ML estimates

According to ML-r2SCAN with HSE06's shift, amorphous Ti oxynitride with 16% N (remark: a learned potential made the glass; this method failed a lab check) has a predicted optical band gap (Tauc) of 3.38 eV.
At the ML-r2SCAN+rVV10 level, ML HfS₂ supported on HfSiS shows an unrelaxed separation energy per unit area of 0.26 J/m2.
At the ML model of the study of adsorption in HSE06 (starting from r2SCAN+rVV10's structures) level, the (11-1) surface of Cd3(PO4)2 (P21/c) shows a HSE06 adsorption energy of H₂O of -0.90 eV.
According to ML-r2SCAN on a learned potential's paths, Ni migration by the vacancy mechanism in FeCoNi (Pnma) (path: the easiest) has a barrier height for migration of 1.20 eV.
At the ML-r2SCAN+rVV10 level, Sr5Si2P6 (Pbam) shows an electron effective mass m* of 0.33 m_0.
According to ML-r2SCAN and r2SCAN+rVV10, NaLi3CuAgSb2 (P-3) has a static εr of 18.5.
According to ML-DFT-HSE06, a substitutional titanium impurity at the bismuth site (Ti_{Bi}) in Bi₆O₂₀P₄Sr (P1̄, no. 2) (remark: further charges may be stable) has a (1+/0) defect level above the top of the valence band of 3.07 eV.
According to ML-DFT-r2SCAN, the DyO₆Tm₃ (111) surface (Ibca, no. 73) has a H adsorption energy (r2SCAN) of 0.39 eV.
According to ML-DFT-r2SCAN, Au₂Cu₈In₉La₂ (Cmmm, no. 65) has a bulk modulus B0 of 90 GPa.
At the ML-r2SCAN with HSE06's shift level, amorphous Hf67Ta33 oxide (remark: a learned potential made the glass; this method failed a lab check) shows a predicted optical band gap (Tauc) of 4.91 eV.
At the ML-r2SCAN+rVV10 level, a-BiAlZrON (26.5 at.% Bi, 12.8 at.% Al, 3.4 at.% Zr, 40.1 at.% O and 17.2 at.% N) (remark: a learned potential made the glass) shows a modulus of elasticity in tension of 72 GPa.
According to ML-DFT-r2SCAN, Ge(111) with a Ni₃Sn₄ overlayer has an interfacial energy of 0.70 J/m2.